Machine-learning estimates, not calculations

{"compound": "carborundum", "space_group": "F-43m", "system": "interstitial phosphorus diffusion, 3C, charge state -1", "method": "ML-predicted DFT (r2SCAN)", "migration barrier [eV]": 1.61}
{"compound": "cubic scandium sesquioxide", "system": "carbon on the oxygen site paired with silicon on the scandium site", "method": "ML-estimated hybrid DFT (HSE06)", "remark": "shallow levels aren't counted", "charge-state transition level (−/+) referenced to the VBM [eV]": 3.26}
{"compound": "diamond cubic elemental silicon", "system": "substitutional sulfur paired with a copper interstitial", "method": "surrogate hybrid DFT (HSE06)", "remark": "shallow levels aren't counted", "charge-state transition level (0/+) under the CBM [eV]": 0.31}
{"compound": "α-Al2O3", "space_group": "R-3c", "system": "Si on Al's site next to interstitial Cu", "method": "ML-hybrid DFT (HSE06)", "remark": "shallow levels aren't counted", "charge-state transition level (3+/4+) referenced to the VBM [eV]": 0.43}
{"compound": "wurtzite aluminium nitride", "space_group": "P63mc", "system": "hydrogen interstitial paired with a native nitrogen interstitial", "method": "ML-hybrid DFT (HSE06)", "pair binding energy (neutral pair from neutral constituents, > 0 is attractive) [eV]": 3.86}
{"compound": "m-hafnium(IV) oxide", "system": "molybdenum on the hafnium site paired with tin on the hafnium site", "method": "ML-estimated hybrid DFT (HSE06)", "remark": "shallow levels aren't counted", "charge-state transition level (2−/0) referenced to the VBM [eV]": 4.49}
{"compound": "zinc-blende gallium monoarsenide", "space_group": "F-43m", "system": "antisite gallium on the arsenic sublattice paired with titanium on the gallium site", "method": "ML-hybrid DFT (HSE06)", "remark": "shallow levels aren't counted", "charge-state transition level (0/+) referenced to the VBM [eV]": 0.13}
{"compound": "yttrium sesquioxide", "space_group": "Ia-3", "system": "interstitial nitrogen diffusion, bixbyite, charge state +3", "method": "ML-DFT (r2SCAN)", "migration barrier [eV]": 0.97}
{"compound": "cubic diamond (carbon)", "system": "substitutional palladium paired with substitutional tin", "method": "surrogate hybrid DFT (HSE06)", "remark": "shallow levels aren't counted", "charge-state transition level (+/2+) under the CBM [eV]": 4.85}
{"compound": "β-gallium sesquioxide", "space_group": "C2/m", "system": "nitrogen interstitial paired with a nitrogen interstitial", "method": "ML-hybrid DFT (HSE06)", "remark": "shallow levels aren't counted", "charge-state transition level (0/+) referenced to the VBM [eV]": 2.02}
{"compound": "rhombohedral perovskite lanthanum aluminium oxide", "system": "zinc on the aluminum site paired with zinc on the lanthanum site", "method": "estimated hybrid DFT (HSE06)", "pair binding energy (neutral pair from neutral constituents, > 0 is attractive) [eV]": 0.66}
{"compound": "CaF2", "space_group": "Fm-3m", "system": "O on F's site next to Sn on Ca's site", "method": "ML-estimated hybrid DFT (HSE06)", "pair binding energy (O_F (q = -1) + Sn_Ca (q = -2) → (O_F–Sn_Ca) (q = -3), > 0 is attractive) [eV]": -0.43}
{"compound": "hafnon (hafnium(IV) silicate)", "system": "nitrogen on the oxygen site paired with sulfur on the oxygen site", "method": "ML-hybrid DFT (HSE06)", "remark": "shallow levels aren't counted", "charge-state transition level (−/+) referenced to the VBM [eV]": 2.92}
{"compound": "tetragonal SrTiO3", "space_group": "I4/mcm", "system": "As on Ti's site next to S on O's site", "method": "surrogate hybrid DFT (HSE06)", "remark": "shallow levels aren't counted", "charge-state transition level (−/+) referenced to the VBM [eV]": 3.01}
{"compound": "zinc-blende gallium monophosphide", "system": "selenium on the phosphorus site paired with tungsten on the gallium site", "method": "ML-predicted hybrid DFT (HSE06)", "pair binding energy (EF at midgap, > 0 is attractive) [eV]": 0}
{"compound": "zincite (zinc monoxide)", "system": "cadmium on the zinc site paired with sodium on the zinc site", "method": "surrogate hybrid DFT (HSE06)", "pair binding energy (neutral pair from neutral constituents, > 0 is attractive) [eV]": 0.87}
{"compound": "monoclinic zirconium(IV) oxide", "system": "barium on the zirconium site paired with lanthanum on the zirconium site", "method": "estimated hybrid DFT (HSE06)", "remark": "shallow levels aren't counted", "charge-state transition level (0/+) referenced to the VBM [eV]": 0.5}
{"compound": "hexagonal La2O3", "space_group": "P-3m1", "system": "Br on O's site next to Fe on La's site", "method": "surrogate hybrid DFT (HSE06)", "remark": "shallow levels aren't counted", "charge-state transition level (0/+) referenced to the VBM [eV]": 2.57}
{"compound": "h-BN", "space_group": "P63/mmc", "system": "Sr on B's site next to interstitial Cr", "method": "ML-estimated hybrid DFT (HSE06)", "pair binding energy (EF at the VBM, > 0 is attractive) [eV]": 0.69}
{"compound": "diamond-cubic germanium", "system": "substitutional boron paired with substitutional zirconium", "method": "ML-hybrid DFT (HSE06)", "pair binding energy (B_Ge (q = -1) + Zr_Ge (q = 0) → (B_Ge–Zr_Ge) (q = -1), > 0 is attractive) [eV]": 0.27}
{"compound": "zinc-blende Si0.5Ge0.5", "system": "bismuth on the silicon site paired with a potassium interstitial, modeled as an ordered alloy", "method": "estimated hybrid DFT (HSE06)", "pair binding energy (EF at the VBM, > 0 is attractive) [eV]": -0.2}
{"compound": "wurtzite GaN", "space_group": "P63mc", "system": "Li on Ga's site next to a vacancy of Ga", "method": "ML-predicted hybrid DFT (HSE06)", "pair binding energy (neutral pair from neutral constituents, > 0 is attractive) [eV]": 1.85}
{"compound": "cadmium(II) telluride", "space_group": "F-43m", "system": "interstitial phosphorus diffusion, zinc-blende, charge state +5", "method": "estimated DFT (r2SCAN)", "migration barrier [eV]": 1.76}
{"compound": "MgO", "space_group": "Fm-3m", "system": "Zn on Mg's site next to interstitial Mg", "method": "ML-estimated hybrid DFT (HSE06)", "pair binding energy (Zn_Mg (q = 0) + Mg_i (q = +2) → (Zn_Mg–Mg_i) (q = +2), > 0 is attractive) [eV]": 0.45}
{"compound": "beta-trisilicon tetranitride", "system": "silver on the silicon site paired with carbon on the silicon site", "method": "surrogate hybrid DFT (HSE06)", "pair binding energy (neutral pair from neutral constituents, > 0 is attractive) [eV]": 1.49}
{"compound": "rutile TiO2", "space_group": "P42/mnm", "system": "N on O's site next to Sr on Ti's site", "method": "ML-estimated hybrid DFT (HSE06)", "remark": "shallow levels aren't counted", "charge-state transition level (3+/5+) under the CBM [eV]": 2.51}
{"compound": "2H-tungsten(IV) selenide", "system": "sodium on the tungsten site paired with a hydrogen interstitial", "method": "ML-predicted hybrid DFT (HSE06)", "pair binding energy (EF at the CBM, > 0 is attractive) [eV]": 1.36}
{"compound": "yttrium aluminium garnet", "space_group": "Ia-3d", "system": "interstitial beryllium diffusion, garnet, charge state +2", "method": "estimated DFT (r2SCAN)", "migration barrier [eV]": 0.86}
{"compound": "red copper oxide", "space_group": "Pn-3m", "system": "interstitial cobalt diffusion, cuprite, charge state +2", "method": "surrogate DFT (r2SCAN)", "migration barrier [eV]": 0.55}
{"compound": "ordered Hf0.5Zr0.5O2", "space_group": "Pc", "system": "tungsten on the hafnium site paired with zinc on the hafnium site, modeled as an ordered alloy", "method": "ML-hybrid DFT (HSE06)", "pair binding energy (EF at the CBM, > 0 is attractive) [eV]": -0.97}
{"compound": "molybdenite (moly disulfide)", "space_group": "P63/mmc", "system": "aluminum on the molybdenum site paired with carbon on the molybdenum site", "method": "ML-predicted hybrid DFT (HSE06)", "pair binding energy (Al_Mo (q = -2) + C_Mo (q = -1) → (Al_Mo–C_Mo) (q = -3), > 0 is attractive) [eV]": 0.22}
{"compound": "diindium trioxide", "space_group": "Ia-3", "system": "interstitial zirconium diffusion, bixbyite, charge state +2", "method": "ML-estimated hybrid DFT (HSE06)", "migration barrier [eV]": 1.74}